Estimates, from a fitted model

# ML-estimated lattice constant c [Å]; ML-estimated melting point [kelvins]; ML-estimated Debye temperature Θ_D [kelvin]; ML-estimated incompressibility [GPa]
PrIn5Co (space group P4/mmm): 7.21 1206 252 72
Y3AsS3 (space group R3m): 12.89 2125 328 66
Fe2Cu2Ni(SeO)2 (space group I4/mmm): 15.16 1231 242 80
tetragonal Mn$_{0.8}$Zn$_{0.2}$Sn$_{2}$P$_{2}$ (space group P4$_{2}$mc, #105): 9.58 974 280 54
hexagonal K$_{3}$Mo$_{2}$I$_{9}$ (space group P6$_{3}$/mmc, #194): 15.26 837 117 14
rhombohedral K$_{2}$LiFeF$_{6}$ (space group R-3m, #166): 15.58 1015 391 47
rhombohedral Mn$_{3}$Pb$_{2}$Se$_{2}$ (space group R-3m, #166): 15.07 1053 164 42
tetragonal TbFePO (space group P4/nmm, #129): 8.10 1915 377 120
tetragonal Br$_{5}$F$_{6}$ (space group I4$_{1}$/a, #88): 8.25 259 149 10
tetragonal PrFe$_{2}$V$_{2}$ (space group I4/mmm, #139): 11.86 1360 283 90
tetragonal Ru$_{0.94}$Ge$_{0.06}$O$_{2}$ (space group P4$_{2}$/mnm, #136): 3.699 1702 579 280
hexagonal La$_{0.58}$Y$_{0.42}$Ag$_{2}$ (space group P6/mmm, #191): 5.82 1195 184 66
Sn2BiCu2 (space group P63/mmc): 10.41 723 206 70
tetragonal Y$_{2}$Sr$_{2}$Cu$_{2}$Si$_{2}$O$_{11}$ (space group P4/mmm, #123): 8.95 1794 477 120
rhombohedral Cs$_{3}$Ga$_{2}$Br$_{9}$ (space group R-3c, #167): 14.73 697 114 10
tetragonal YAuSb$_{2}$ (space group P4/nmm, #129): 9.80 1321 205 79
rhombohedral Eu$_{2}$As$_{0.6}$P$_{0.4}$Br (space group R-3m, #166): 17.17 1567 200 34
trigonal Na$_{2}$PdCo$_{2}$ (space group P-3m1, #164): 7.79 868 227 45
Sr2Os6S11 (space group R-3c): 12.09 1563 267 110
CuH2Pb2Au2ClO2 (space group I41/acd): 10.45 823 156 48
Na0.06Li1.94Eu1.86Nb3O10 (space group I4/mmm): 17.35 1670 455 130